Surrogate-model predictions

* beta-Ga2O3 [C2/m], Ta on Ga's site next to interstitial H: ML-predicted HSE binding energy (positive if they attract) (Ta_Ga(+1) + H_i(+1) → Ta_Ga–H_i(+2)) -0.37 eV
* diamond cubic Si, Ag substitutional paired with a Pd substitutional: surrogate HSE binding energy (positive if they attract) (Ag_Si(0) + Pd_Si(0) → Ag_Si–Pd_Si(0)) 1.58 eV
* wurtzite AlN [#186], Li interstitial defect paired with the N self-interstitial: surrogate HSE (remark: shallow levels aren't counted) transition level above valence band (0/-2) 4.38 eV
* α-Al$_{2}$O$_{3}$ [#167], Ge atom occupying an Al lattice site paired with a Fe interstitial defect: surrogate HSE (remark: shallow levels aren't counted) transition level above valence band (+1/0) 5.19 eV
* molybdenite (MoS$_{2}$) [#194], Lu atom occupying a Mo lattice site paired with a vanadium interstitial defect: ML-predicted HSE (remark: shallow levels aren't counted) transition level above valence band (+1/0) 1.17 eV
* anatase TiO2 [I41/amd], Li on Ti's site next to Ta on Ti's site: surrogate HSE binding energy (positive if they attract) (between neutral defects) 2.57 eV
* zinc-blende ZnS [F-43m], Lu on Zn's site next to interstitial Li: ML-estimated HSE binding energy (positive if they attract) (Lu_Zn(+1) + Li_i(+1) → Lu_Zn–Li_i(+2)) -0.25 eV
* ZnTe [F-43m], Ca on Zn's site next to Nb on Zn's site: ML-HSE (remark: shallow levels aren't counted) transition level above valence band (0/-1) 1.84 eV
* cubic Ge [#227], interstitial Sb diffusion, diamond-cubic, net charge 0: estimated r²SCAN migration barrier 0.6 eV
* wurtzite GaN [#186], F atom occupying a N lattice site paired with a Li interstitial defect: estimated HSE (remark: shallow levels aren't counted) transition level below conduction band (+3/+1) 1.24 eV
* monoclinic InGaZnO$_{4}$ [#10], Be atom occupying an In lattice site paired with antisite Ga on the Zn sublattice, an ordered alloy: ML-predicted HSE binding energy (positive if they attract) (between neutral defects) 2.64 eV
* HfSiO4 [I41/amd], N migration by the interstitial mechanism, zircon-type, charge -1: ML-predicted r²SCAN migration barrier 1.23 eV
* baddeleyite-type HfO$_{2}$, N atom occupying an O lattice site paired with a N interstitial defect: surrogate HSE binding energy (positive if they attract) (N_O(+2) + N_i(+2) → N_O–N_i(+4)) 0.96 eV
* BN [F-43m], Br on N's site next to Ta on B's site: ML-HSE binding energy (positive if they attract) (Fermi level at the conduction band's bottom) 2.4 eV
* cubic diamond (C), Ga substitutional paired with a P substitutional: surrogate HSE (remark: shallow levels aren't counted) transition level below conduction band (+1/0) 4.71 eV
* cubic TaC [#225], vacancy-assisted diffusion of substitutional Ge on Ta sites, rock-salt: surrogate r²SCAN migration barrier 4.45 eV
* sinoite (Si$_{2}$N$_{2}$O), Ca atom occupying a Si lattice site paired with a H interstitial defect: ML-estimated HSE binding energy (positive if they attract) (Ca_Si(-2) + H_i(-1) → Ca_Si–H_i(-3)) -0.82 eV
* quartz-type GeO$_{2}$, Nb atom occupying a Ge lattice site paired with a Cu interstitial defect: ML-predicted HSE binding energy (positive if they attract) (Fermi level at the conduction band's bottom) 0.94 eV
* tetragonal ZrO$_{2}$ [#137], vacancy-assisted diffusion of substitutional Ge on Zr sites, tetragonal, net charge -4: estimated r²SCAN migration barrier 2.74 eV
* zinc blende InP [#216], C atom occupying an In lattice site paired with a F interstitial defect: ML-estimated HSE (remark: shallow levels aren't counted) transition level below conduction band (+1/0) 1.1 eV
* zinc-blende SiGe [F-43m], interstitial Be next to interstitial Fe, an ordered alloy: ML-HSE binding energy (positive if they attract) (Be_i(+2) + Fe_i(0) → Be_i–Fe_i(+2)) 0.31 eV
* La2O3 [P-3m1], vanadium migration by the interstitial mechanism, hexagonal, charge +3: surrogate r²SCAN migration barrier 1.55 eV
* α-quartz SiO2 [P3221], Ga on Si's site next to Li on Si's site: ML-estimated HSE binding energy (positive if they attract) (Fermi level at the conduction band's bottom) -2.31 eV
* hexagonal ZnO [#186], interstitial Zr diffusion, wurtzite, doubly positive: ML-HSE migration barrier 1.26 eV